Values estimated by a neural network for real and hypothetical materials (not simulated directly):

[ML-r²SCAN, quasi-harmonic to first order] NaCl-type DySb: direction-averaged linear expansion coefficient αL(300 K) computed with the r2SCAN functional = 10 ppm/°C